{"formula": "ScMnAgMo", "sg": "F-43m", "xc": "ML-r2SCAN meta-GGA", "ratio of absorption cross-section to particle volume for a small sphere suspended in water at wavelengths of 700 to 1350 nm [μm²/μm³]": 4.5}
{"formula": "BaNi2Pt4Rh2", "sg": "Pm", "xc": "ML-r2SCAN meta-GGA", "ratio of absorption cross-section to particle volume for a small sphere suspended in water at wavelengths of 700 to 1350 nm [μm²/μm³]": 3.5}
{"formula": "Mg4Fe2AgPd2C", "sg": "C2/m", "xc": "ML-r2SCAN meta-GGA", "ratio of absorption cross-section to particle volume for a small sphere suspended in water at wavelengths of 700 to 1350 nm [μm²/μm³]": 5.0}
{"formula": "Ni6Ge3As9Au2", "sg": "C2", "xc": "ML-r2SCAN meta-GGA", "ratio of absorption cross-section to particle volume for a small sphere suspended in water at wavelengths of 700 to 1350 nm [μm²/μm³]": 4.0}